Estimated by a model fitted to DFT

formula  symmetry  system  theory  remark  result
monoclinic HfO2  P2_1/c, #14  Te incorporated on the O sublattice paired with Mo incorporated on the Hf sublattice (TeO–MoHf)  ML-predicted HSE06  shallow levels aren't counted  transition level above valence band (+4/+2) 1.35 eV
wurtzite AlN  -  interstitial S (S_i) diffusion, +2 charge state  surrogate r²SCAN  -  migration barrier 1.61 eV